# Machine-learning estimates for known or invented materials

We ran ML-r²SCAN on tetragonal holmium gold antimonide (Ho₅Au₂Sb) (I4/mcm) and found that its unscreened plasma frequency is 2.21 eV.
We ran ML-r²SCAN on a (102)-oriented surface of tetragonal Sr₃GeO₅ (P4/ncc) and found that its IP is 3.80 eV.
When SrHfO₃ (001) (Pnma) contacted by CuTe (001) (Pmmn), fit 4 is calculated with ML-r2SCAN+rVV10 with HSE06 band edges (remark: this method failed a lab check), the electron Schottky barrier is 3.48 eV.
We ran ML-r²SCAN on SiO₂/HfO₂ (amorphous, oxide dipole layer with Ge/Pm = 50/50) (remark: a learned potential made the glass; this method failed a lab check; the HfO2 is largely crystalline) and found that its threshold voltage shift ΔVth is -0.292 V.
When SiO₂/HfO₂ (amorphous, oxide dipole layer with C/Sc = 75/25) is calculated with ML-r²SCAN (remark: a learned potential made the glass; this method failed a lab check; the HfO2 is largely crystalline), the threshold voltage shift ΔVth is -0.460 V.
We ran ML-r2SCAN+rVV10 with HSE06 band edges on the ZnF₂ (100) (P4₂/mnm)/AlP (110) (F4̄3m) interface and found that its barrier height for holes going from ZnF₂ to AlP is -4.18 eV.
When a (001)-oriented surface of monoclinic sodium uranium tin selenide (Na₂USnSe₄) (P2/m) is calculated with an ML model of the study of adsorption in HSE06 (starting from r2SCAN's structures), the ΔE_ads(CO) at the HSE06 level is -0.17 eV.
We ran ML-r2SCAN+rVV10 with HSE06 band edges on F-43m BAs(110) on P63/mmc CaGd2P2(0001), fit 3 (remark: 4f levels left out) and found that its barrier height for holes going from BAs to CaGd₂P₂ is -0.01 eV.
When Zr₃Au deposited on ZnS (110) is calculated with ML-r²SCAN, the interfacial energy is -0.62 J m⁻².
We ran ML-r²SCAN on Ag2Au2Zn7 (C2/m) and found that its ΔHf is -0.08 eV atom⁻¹.
We ran ML-r²SCAN on amorphous As24Ge31S30Se15 (remark: a learned potential made the glass) and found that its dielectric constant κ (static) is 12.0.
When a (103)-oriented surface of tetragonal CaZr₃ScGaC₇ (P4/mmm) is calculated with ML-r²SCAN, the γ_surf is 1.26 J m⁻².
When cubic NbNi₄Cu₄RuSn₆ (P4̄3m) is calculated with ML-HSE06, the estimated VBM–CBM gap is 0.00 eV.
We ran ML-HSE06 + spin-orbit coupling on a GaAs₁₋ₓPₓ (x = 0.5625)/InAs₁₋ₓPₓ (x = 0.75) heterostructure on GaAs(001) (remark: this method failed a lab check) and found that its barrier height for electrons going from GaAs₀.₄₃₇₅P₀.₅₆₂₅ to InAs₀.₂₅P₀.₇₅ is -0.51 eV.
When tetragonal intermetallic MgZrAl₂ (P4/mmm) is calculated with ML-r²SCAN, the estimated VBM–CBM gap is 0.00 eV.
We ran ML-r²SCAN on a (100)-oriented surface of monoclinic As₄P₇ (C2/c) (from the bulk band edges) and found that its IP is 5.27 eV.
We ran ML-r²SCAN on Ti3Mo on amorphous HfSiO4 (remark: a learned potential made the glass) and found that its unrelaxed interfacial separation energy per unit area is 2.94 J m⁻².
We ran ML-r2SCAN+rVV10 with HSE06 band edges on the CoO (100) (Fm3̄m)/Ca₄Al₆O₁₃ (100) (I4̄3m) interface and found that its barrier height for holes going from CoO to Ca₄Al₆O₁₃ is 2.22 eV.
When orthorhombic Na₁₄Sc₅Zn₇Ge₁₀S₂₉ (Pmm2) is calculated with ML-HSE06, the estimated VBM–CBM gap is 0.00 eV.
When monoclinic rubidium chromium selenide (Rb₄CrSe₄) (C2) (at 300 K) is calculated with ML-r2SCAN+rVV10, the monoisotopic lattice thermal conductivity is 0.40 W m-1 K-1.
We ran ML-r2SCAN+rVV10 on a-Al₂O₃-SiO₂-BaO (molar ratio 43.9:48.9:7.2) (remark: a learned potential made the glass) and found that its dens. is 2.94 g/cm^3.
When cubic Sr₁₆Al₂₄O₄₈Se₃S (F4̄3m) is calculated with ML-r2SCAN+U, the total (electronic + ionic) dielectric constant is 8.8.
We ran ML-r2SCAN+rVV10 on a neutral vacant oxygen site in triclinic BaSrLaBiO₆ (P1̄) (O-rich) and found that its defect formation enthalpy ΔHf is 2.63 eV.
We ran ML-r2SCAN+rVV10 on a (010)-oriented surface of orthorhombic potassium rhenium nitride (KReN₂) (Cmce) and found that its WF is 1.67 eV.